Surrogate-model predictions

* P63/mmc Ta3AlC2(0001) on Pnma SrCO3(001): estimated r²SCAN+rVV10 (remark: this method failed a lab check: work of separation) work of separation 1.07 J/m²
* Pm-3m LuMg(110)/Pm-3m YPd3(110): estimated r²SCAN+rVV10 work of separation 4.03 J/m²
* Fm-3m LaH2(110)/I-43m Li3NbO4(110): estimated r²SCAN+rVV10 (remark: this method failed a lab check: work of separation) work of separation 1.12 J/m²
* Cmcm InVO4(011) on I41/a BaMoO4(001): estimated r²SCAN+rVV10 work of separation 0.99 J/m²
* I4/mmm VNi3(101)/Fm-3m Pt(111): estimated r²SCAN+rVV10 work of separation 5.44 J/m²
* Fm-3m ZrN(100)/Fm-3m InTe(110): estimated r²SCAN+rVV10 work of separation 1.34 J/m²
* I4/mmm NbGa3(001)/P-3m1 AgScSe2(10-10): estimated r²SCAN+rVV10 (remark: this method failed a lab check: work of separation) work of separation 1.62 J/m²
* P6_3/mmc Ti2AlC(0001)/Pnma MoGe2(100): estimated r²SCAN+rVV10 work of separation 4.27 J/m²
* Pm-3m ScPd3(111)/I-42d SiO2(101): estimated r²SCAN+rVV10 (remark: this method failed a lab check: work of separation) work of separation 2.35 J/m²
* P63/mmc PtSn(10-10) on Pm-3m LuPd(100): estimated r²SCAN+rVV10 work of separation 3.06 J/m²
* Fm-3m Co(110)/R-3m KBiS2(11-20): estimated r²SCAN+rVV10 (remark: this method failed a lab check: work of separation) work of separation 1.58 J/m²
* Fm-3m Pt(100)/Pm-3m TmAu(100): estimated r²SCAN+rVV10 work of separation 5.21 J/m²